Machine-learning estimates.

Calculations on Mg2PdN (space group Pbcm, No. 57) with ML-DFT (PBEsol) yield a ρ(300 K) of 15.5 μΩ·cm.
With ML-r²SCAN+rVV10, we obtain for C9H10N4O2S(110) surface (space group P-1, No. 2) (from the bulk band edges) an ionization potential of 5.68 eV.
Calculations on C11H6Cl2FN (space group Fmm2, No. 42) with ML-r²SCAN+rVV10 yield a conduction-band effective mass of 4.7 m₀.
Calculations on Cr on Nb's site in K3NbSe4 (space group Pnma) with ML-HSE06 hybrid DFT (remark: further charges may be stable) yield a (+1/0) level relative to the valence band maximum of 0.32 eV.
With ML-r2SCAN meta-GGA, we obtain for Sm on 4H-SiC(0001) an interfacial energy σ of 0.89 J/m2.
With ML-r2SCAN meta-GGA, we obtain for Ag3AuS2 (space group P2/c, No. 13) a modulus of rigidity (G) of 10.2 GPa.
Calculations on Cd2B3CN6 (space group R3m, No. 160) with ML-r2SCAN meta-GGA yield an estimated band gap E_g of 0.00 eV.
With ML-r2SCAN meta-GGA, we obtain for GaPb on an amorphous SiO2 substrate (remark: a learned potential made the glass) a rigid work of separation of 0.05 J/m2.
Calculations on CsPuBr6 (space group R-3, No. 148) with ML-r²SCAN+rVV10 yield an effective mass of a hole (m*_h) of 4.9 m₀.
With ML-r²SCAN with HSE06 band edges, we obtain for Si(111) covered by Pt3Zn (remark: this method failed a lab check) an n-type Schottky barrier height of 0.72 eV.
With ML-r²SCAN+rVV10, we obtain for amorphous Si32Sn6Se62 (remark: a learned potential made the glass) a ΔE_form of -0.37 eV per atom.
With ML-r2SCAN meta-GGA, we obtain for Si0.48Y0.39Al0.13O1.515N0.15 glass (remark: a learned potential made the glass) an energy of formation per atom of -3.12 eV per atom.